Predictions of a model fitted to DFT for possibly hypothetical materials.

formula  space group  functional  hole mass [m_0]
SmTbO2Te  P21/m  ML-DFT-r2SCAN  0.56
KBi(SeO4)2  R32  ML-DFT-r2SCAN  3.5
CoPtTaO6  P42nm  ML-r2SCAN+U  4.4
AgAl5Se8  F-43m  ML-DFT-r2SCAN  0.99
CsKAgCl3  C2/m  ML-r2SCAN+rVV10  3.9
Cs3La3HfSe8  R-3m  ML-r2SCAN+rVV10  1.10
C7H7SrO2S  P21/c  ML-r2SCAN+rVV10  6.3
K2Ag2SiTe4  Pbcm  ML-r2SCAN+rVV10  0.69
Ca9MgO10  C2/m  ML-DFT-r2SCAN  2.10
Lu3Zr2Al3Ge2F30  P2  ML-DFT-r2SCAN  15.5
RbNa(NO3)2  Pc  ML-DFT-r2SCAN  20.9
V8ZnCdNiP2O17  P-1  ML-r2SCAN+U  13.0
CsRb2GdF6  C2/m  ML-DFT-r2SCAN  16.3
KNaHCl  R3m  ML-DFT-r2SCAN  6.0
Cs2Cr4O13  P-1  ML-DFT-r2SCAN  27.6
Sb2O5  Pbam  ML-DFT-r2SCAN  3.4
Rb3Ce2O5F2  Cmcm  ML-r2SCAN+U  3.8
Si16H16CuCl2O10  P-1  ML-r2SCAN+rVV10  6.5
K15Bi3Sb2  P-3  ML-r2SCAN+rVV10  5.8
Y3Ag4AsSe15S11  R-3m  ML-DFT-r2SCAN  1.56
Ag2MgFeCl7  Imma  ML-r2SCAN+U  2.92
RbGaAl2Br8  R-3  ML-r2SCAN+rVV10  3.9
RuO(NO3)2  Cmcm  ML-r2SCAN+rVV10  3.4
Li8CaMg3F16  C2  ML-r2SCAN+U  10.6
K2PdI6  P21/c  ML-r2SCAN+rVV10  1.32
AgSnN6  P-1  ML-DFT-r2SCAN  1.69
Li4BiMnO6  C2  ML-r2SCAN+U  6.2
Na2UF5Br  P-1  ML-r2SCAN+U  21.4
Mn3VTe4  P63/mmc  ML-r2SCAN+rVV10  0.57
double perovskite LiNd2OsO6  -  ML-DFT-r2SCAN  4.1
K3Si2C6N15O10  Cm  ML-DFT-r2SCAN  22.4
HgCd4Se4S  Imm2  ML-r2SCAN+rVV10  0.74